Surrogate-model predictions for real and hypothetical materials.

Compound & Space group & Functional & Result \\
\hline
cubic YSb(100) surface & #225 & ML-r2SCAN & surface energy γ 0.60 J/m² \\
triclinic Cr3O5 & #2 & ML-HSE06 & ε_∞ 6.39 \\